Estimates from a network trained on simulations (not calculations)

ML-r²SCAN predicts that Nb58Al42 glass (remark: a learned potential made the glass) has a volumetric mass density of 6.29 g/cc.

ML-r²SCAN gives BaHf7AlC2N8 (No. 123) a bulk resistivity at room temperature of 33.5 micro-ohm cm.